Provenance: each value below was estimated by a machine-learned model emulating the named method, and none was calculated or measured. Some random noise has been added.

Estimated HSE06 puts the defect binding energy (pair and separate parts all uncharged, positive means bound) for the nearest-neighbour configuration of a single Pt atom replacing Si and a single Sc atom replacing Ge in SiGe, ordered as zinc blende (the real alloy is random) at 1.2 eV.
For the Cl interstitial as a nearest neighbour of Sb on a host lattice site in silicon (remark: all defects neutral), the defect-defect binding energy expected from estimated HSE06 is 0.82 eV.
Turning to the Co_i defect directly beside Fe on a host lattice site in germanium (remark: all defects neutral), the estimated HSE06 binding energy amounts to 1.4 eV.
Next is the 1NN complex of F on the Ge sublattice with a substitutional Fe atom in Ge (remark: all defects neutral), where estimated HSE06 puts the pairwise binding energy at 1.58 eV.
